Estimates for ideal, clean interfaces

{"formula": "In(101) grown on ZrB2(0001)", "xc": "surrogate r2SCAN+rVV10", "separation work [J m-2]": 3.3}
{"formula": "BaTe2(101) grown on Ba2PbO4(110)", "xc": "surrogate r2SCAN+rVV10", "separation work [J m-2]": 0.7}